Surrogate-model predictions

Q: What does ML-estimated HSE06 give for a nearest-neighbor pair of phosphorus substituting for zinc and manganese substituting for zinc in zinc-blende ZnSe (remark: shallow levels aren't counted)?
A: The transition level for 0/-1 relative to the VBM is 1.97 eV.

Q: What does surrogate HSE06 give for a vacancy of C next to interstitial Fe in 4H-SiC (space group P63mc) (remark: shallow levels aren't counted)?
A: The 0/-1 thermodynamic level below the CBM is 0.69 eV.

Task: estimate the ML-estimated HSE06 result for Sc replacing a B atom beside Ge substituting for B in cubic BN.
Answer: binding energy (positive if they attract) (Ge_B(-1) + Sc_B(0) → Ge_B–Sc_B(-1)) 0.61 eV

Task: estimate the surrogate HSE06 result for Mg occupying one Si site next to Lu substituting for Si in quartz (SiO2) (space group P3221).
Answer: binding energy of the pair in charge state +1 2.6 eV

Task: estimate the ML-estimated HSE06 result for a single Ag atom replacing Hf adjacent to one Al atom in place of a host Hf atom in polar orthorhombic HfO2 (remark: shallow levels aren't counted).
Answer: thermodynamic charge transition level (-1/-2) from the valence band 1.39 eV

Task: estimate the estimated HSE06 result for a complex of Cl replacing a Te atom and interstitial Cu in zinc-blende CdTe (remark: shallow levels aren't counted).
Answer: transition level below conduction band (+2/0) 0.16 eV

Q: What does ML-predicted r2SCAN give for Ta atom at an interstitial site in the +3 charge state in zinc-blende BAs?
A: The migration barrier is 2.53 eV.

Q: What does ML-predicted HSE06 give for the Al-on-Ti substitution directly beside Ni at an interstitial site in anatase (TiO2)?
A: The fixed-charge binding energy for Al_Ti(-1) + Ni_i(+2) → Al_Ti–Ni_i(+1) is 0.51 eV.